Estimated by a model fitted to DFT

At the ML-r2SCAN+rVV10 level, a CuBS₂(101)/CdP₂(100) junction shows a separation work of 0.98 J m-2.
According to ML-r2SCAN+rVV10, a Sn(100)/SnS₂(0001) junction (remark: this method failed a lab check: work of separation) has a separation work of 0.45 J m-2.
According to ML-r2SCAN+rVV10, a HfB₂(101̄1)/Hf₂Ge(101) junction has a separation work of 3.57 J m-2.
According to ML-r2SCAN+rVV10, a Ta(110)/TiSi₂(111) [Fddd] junction has a separation work of 3.88 J m-2.
According to ML-r2SCAN+rVV10, a Nb₅Ge₃(110)/Ti₅Si₃(101̄0) junction has a separation work of 4.34 J m-2.
At the ML-r2SCAN+rVV10 level, a PrH₂(111)/Ni₃Si(110) junction shows a separation work of 3.1 J m-2.
According to ML-r2SCAN+rVV10, a ZrSiSe(001)/MoN(101̄0) junction has a separation work of 0.71 J m-2.
At the ML-r2SCAN+rVV10 level, Fm-3m PaN(111) on Cmcm CaAg(001) shows a separation work of 1.92 J m-2.
According to ML-r2SCAN+rVV10, a Cu₂CdSnTe₄(001)/CsGeI₃(112̄0) junction has a separation work of 0.19 J m-2.
According to ML-r2SCAN+rVV10, Fm-3m La(110) on P4/mbm RbAlF4(100) (remark: this method failed a lab check: work of separation) has a separation work of 0.66 J m-2.
According to ML-r2SCAN+rVV10, N-terminated δ-MoN-type MoN(112̄0) with a Ta(110) overlayer (remark: this method has passed no lab check, and failed one on pairs that react) has an ideal work of separation (W_sep) of 4.31 J m-2.
According to ML-r2SCAN+rVV10, a RuSb₂(010)/TlSbTe₂(011̄2) junction has a separation work of 0.74 J m-2.
According to ML-r2SCAN+rVV10, a FeP₂(010)/Cu₃TaS₄(110) junction has a separation work of 0.86 J m-2.
According to ML-r2SCAN+rVV10, a Mo(100)/hexagonal CdS(112̄0) junction (remark: this method failed a lab check: work of separation) has a separation work of 2.34 J m-2.
According to ML-r2SCAN+rVV10, an Er(101̄1)/Nb₄N₅(100) junction has a separation work of 3.81 J m-2.
According to ML-r2SCAN+rVV10, a Pr₂O₂S(0001)/TiS₃(001) junction has a separation work of 0.52 J m-2.
At the ML-r2SCAN+rVV10 level, a CoAl(100)/PtSn(101̄1) junction shows a separation work of 3.79 J m-2.
At the ML-r2SCAN+rVV10 level, a Sc₂S₃(001)/CaZn₂P₂(101̄1) junction shows a separation work of 0.69 J m-2.
According to ML-r2SCAN+rVV10, a CuAl₂(110)/InAs(111)A junction (remark: this method failed a lab check: work of separation) has a separation work of 1.55 J m-2.
At the ML-r2SCAN+rVV10 level, a LaSn₃(100)/YRh₂(100) junction shows a separation work of 2.81 J m-2.
At the ML-r2SCAN+rVV10 level, a Ru₄Si₃(001)/GeAsSe(001) junction (remark: this method failed a lab check: work of separation) shows a separation work of 1.04 J m-2.
According to ML-r2SCAN+rVV10, a Rb₂S₃(010)/TmOI(001) junction has a separation work of 0.31 J m-2.